Within ML-r²SCAN, the (1 1 1) surface plane of Sr4Al4IrRh (space group C2/c, monoclinic) is found to have a work function of 2.46 eV. amorphous SiO2/HfO2 with a mixed-oxide dipole layer (50% In, 50% Y) was studied in ML-r²SCAN (remark: a learned potential made the glass; this method failed a lab check; the HfO2 is largely crystalline), where its threshold shift equals -0.263 V. a-GeSbTeSe (atomic ratio Ge:Sb:Te:Se = 19:42:10:29) was studied in ML-r2SCAN+D3 (remark: a learned potential made the glass), where its formation energy equals -0.04 eV/atom. Within ML-r²SCAN, V3Zr on amorphous ZrO2 with 4.5 O/nm² between them (remark: a learned potential made the glass; this method failed a lab check) is found to have an effective work function of 3.67 eV. Within ML-r2SCAN with HSE06 band edges, a Fe interstitial in Ba4Fe2S7 (space group P2_1/c, monoclinic) (in the growth that favours it most) (remark: further charges may be stable) is found to have a formation energy with Fermi level in mid gap of 1.71 eV. Mn(C4H4N2)2(SeCN)2 (space group C2/m, monoclinic) was studied in ML-HSE, where its estimated band gap equals 2.81 eV. langasite-type BTGS was studied in ML-r²SCAN, where its mean lattice thermal conductivity with one isotope of each element at 300 K by the Boltzmann equation in r2SCAN equals 2.96 W/(m K). Mg3Pd2Ga7 (space group C2/c, monoclinic) was studied in ML-r²SCAN, where its plasma frequency equals 4.66 eV.